{"formula": "BaBS3", "sg": "P1", "xc": "ML-r²SCAN+rVV10", "formation energy [eV per atom]": -1.30}
{"formula": "Ba2 Fe1 O10 Pt1 Sb1 V1", "sg": "#2", "xc": "ML-r²SCAN+U", "formation energy [eV per atom]": -2.16}